Machine-learning estimates, not calculations

h-BN (P63/mmc), single W atom replacing B and one Al atom in place of a host B atom side by side by ML-HSE06 (remark: shallow levels aren't counted) -> E(+3/+2) − E_VBM 0.79 eV
monoclinic Ga2O3, first-neighbour pair formed by an extra H atom between lattice sites and an extra Cl atom between lattice sites by estimated HSE06 -> binding energy of the neutral pair 1.57 eV